# Output of a DFT surrogate for known or invented materials (not first-principles results)

compound  space group  method  remark  estimated VBM–CBM gap [eV]
CuSc₃O₆  R3, no. 146  ML-HSE06  -  2.7
Na₃Hf₂Ti₃AgO₁₂  Pc, no. 7  ML-evGW0  -  4.3
Tb₂TeSe₂  Immm, no. 71  ML-HSE06  4f levels left out  2.1
Na₃CaAsC₂O₈  Pnma, no. 62  ML-HSE06  -  5.7